- Y2ScGaSi3 (space group Pm, No. 6): ML-r2SCAN minimum unscreened ħω_p over polarizations 2.61 eV
- CoNiAl2 (space group Fm-3m, No. 225): ML-r2SCAN minimum unscreened ħω_p over polarizations 6.06 eV
- PtAgAuZn (space group P4mm, No. 99): ML-r2SCAN minimum unscreened ħω_p over polarizations 6.99 eV
- Ba3Pd4Bi4 (space group C2/m, No. 12): ML-r2SCAN+rVV10 minimum unscreened ħω_p over polarizations 2.02 eV
- La5V14Al12 (space group P-4m2, No. 115): ML-r2SCAN minimum unscreened ħω_p over polarizations 1.00 eV
- AlV6Si7IrPb (space group Pmmm, No. 47): ML-r2SCAN minimum unscreened ħω_p over polarizations 1.42 eV
- Ca3ScNbInFe2 (space group P2/m, No. 10): ML-r2SCAN minimum unscreened ħω_p over polarizations 1.26 eV
- LaY2Si6 (space group P6/mmm, No. 191): ML-r2SCAN minimum unscreened ħω_p over polarizations 4.93 eV
- Sr3Ca5La2Hf10Pt5 (space group P4/mmm, No. 123): ML-r2SCAN minimum unscreened ħω_p over polarizations 0.93 eV
- Ta5Al (space group Cmmm, No. 65): ML-r2SCAN minimum unscreened ħω_p over polarizations 3.63 eV
- Sr2Ir2GaSn3 (space group Cm, No. 8): ML-r2SCAN minimum unscreened ħω_p over polarizations 3.00 eV
- Ba2CaMn (space group P4mm, No. 99): ML-r2SCAN minimum unscreened ħω_p over polarizations 1.26 eV
- Y3Sc2Cu3 (space group Immm): ML-r2SCAN minimum unscreened ħω_p over polarizations 2.82 eV
- CaLaRh2Zn2 (space group P-3m1): ML-r2SCAN minimum unscreened ħω_p over polarizations 3.23 eV
- Y3Pd2Al (space group P4/mmm, No. 123): ML-r2SCAN minimum unscreened ħω_p over polarizations 3.67 eV
- Ni3CrCu2 (space group I4/m, No. 87): ML-r2SCAN minimum unscreened ħω_p over polarizations 2.72 eV